Throughout this document, values are a machine-learned model's estimates of what the named functional would produce, not calculations or measurements. Some random noise has been added.

In this work, the complex binding energy for neutral pair from neutral constituents (energy released on pairing) for a sodium atom occupying an aluminum lattice site adjacent to a molybdenum atom occupying an aluminum lattice site (NaAl–MoAl) in alpha-Al2O3 (R-3c, rhombohedral) at the surrogate DFT-HSE06 level is 3.2 eV.
This section concerns a defect pair of vanadium in an interstitial position and a substitutional tin impurity at the zinc site in zinc-blende ZnTe, whose binding energy (positive means attraction) for neutral defects in surrogate DFT-HSE06 is about 0.7 eV.
In surrogate DFT-HSE06, the binding energy (positive if they attract) (between neutral defects) associated with Au in an interstitial position complexed with an Ag-on-Y substitution in cubic yttrium oxide is 3.6 eV.
Checked the surrogate DFT-HSE06 binding energy E_b (neutral pair from neutral constituents, isolated defects minus complex) for a defect pair of a phosphorus substitutional on hafnium and the copper interstitial in hafnium orthosilicate (I41/amd, tetragonal) and got 3.6 eV.
